Task: estimate the ML-GW (G₀W₀@r2SCAN) result for KRbTl2F8 (space group I41/a).
Answer: predicted smallest direct gap including spin–orbit coupling (SOC) 6.5 eV